tetragonal CaTe₂Y (I4₁md) | ML-DFT (r2SCAN) | resistivity ρ at 300 K 34.3 μΩ-cm
Mg2RuSn (P63/mmc) | ML-DFT (PBEsol) | resistivity ρ at 300 K 32.1 μΩ-cm
orthorhombic AsIr₃OsRh₅ (Imm2) | ML-DFT (r2SCAN) | resistivity ρ at 300 K 18.8 μΩ-cm
cubic Pu₄Sc₂Sn₂Te₁₃ (Pm-3m) | ML-DFT (PBEsol) | resistivity ρ at 300 K 125 μΩ-cm
rhombohedral Pt₃S₂ (R-3m) | ML-DFT (r2SCAN) | resistivity ρ at 300 K 12.8 μΩ-cm
hexagonal AlCu₂La (P6₃mc) | ML-DFT (r2SCAN) | resistivity ρ at 300 K 47 μΩ-cm
orthorhombic Fe₄Ge₂Lu (Pnnm) | ML-DFT (r2SCAN) | resistivity ρ at 300 K 45.0 μΩ-cm
orthorhombic Ba₃Ge₄Sr₃ (Amm2) | ML-DFT (PBEsol) | resistivity ρ at 300 K 194 μΩ-cm